Properties predicted by machine learning for known or invented materials (not first-principles results)

amorphous SiO2 on monolayer MoTe2 by ML-r2SCAN with hybrid band edges (remark: a learned potential made the glass; this method failed a lab check) => electron barrier 2.5 eV
a-Ti₀.₅₇Zr₀.₂₄Hf₀.₁₉O₂ by ML-r2SCAN with HSE06's shift (remark: a learned potential made the glass; this method failed a lab check) => estimated Tauc gap 4.2 eV
P4mm PbTiO3(210) on Amm2 KNbO3(010) by ML-r2SCAN+rVV10 with HSE06 band edges => valence offset (film less substrate) 1.4 eV
Ba2Sr6LaPS8 [P42/mnm] by ML-r2SCAN+rVV10 => bulk modulus 53 GPa
LaVGe₃ [P6₃/mmc], V–Ge exchange defect, charge: 0 by ML-r2SCAN => energy to exchange two nearby atoms 2.9 eV
CsNaSiF₆ [P312] by ML-HSE06 => estimated band gap 9.2 eV
Ca₃Ni₄Mn(SO₄)₈ [C2/m] by ML-r2SCAN+U => shear modulus 39 GPa
SrGdCrO₄ [I4mm] by ML-r2SCAN+U (remark: without LO-TO splitting) => top optical phonon 676 cm-1